Estimates, from a fitted model

Columns: ML-estimated κ_L [W/(m K)]; ML-estimated Debye temperature θ_D [K]; ML-estimated melting point [kelvins]
Sr0.75Ba0.25Zn2Sb2: 1.48, 215, 1234
CuLi0.8Al0.2S2: 3.31, 324, 1040
AuPt2: 4.29, 219, 1667
SrNiSb: 3.54, 237, 1368
Co2MnSn0.74Sb0.26: 8.6, 367, 1479
CrSnTe3: 1.54, 181, 1003
K2BaPt2: 1.41, 142, 1077
CaNiSb: 3.35, 282, 1397
CeBe3P3: 8.7, 491, 1775
HoReAs: 5.5, 278, 2217
Ca3.08Sm0.92Bi3: 1.37, 193, 1627
AlSn: 4.27, 268, 628
Ce0.91Fe2Ru2Sb11.97: 1.56, 290, 1257
cubic FeSb2S (Im-3): 3.91, 298, 1118
Pd0.995Rh0.005As2: 12.3, 336, 1174
Yb5In2P6: 3.88, 259, 1627
cubic Sc0.765CoSe0.085Sb (F-43m): 4.26, 372, 1617
In3P4: 7.8, 281, 1111
Ni6Ge2.1P0.9: 2.34, 344, 1346
CeSb2RhS2: 2.44, 269, 1492
KSe0.01S0.99: 0.86, 237, 864
cubic Al8SbAs7 (F-43m): 34.9, 374, 1733
Sr2GaSbS5: 1.03, 258, 1194
orthorhombic Sc7Pr2P4 (Pmn21): 4.77, 367, 1822